* Fm-3m CaTe(100) on P63/mmc YSF(0001): ML-r²SCAN+rVV10 with HSE06 band edges conduction band offset ΔEc (positive if lower in YSF) 0.3 eV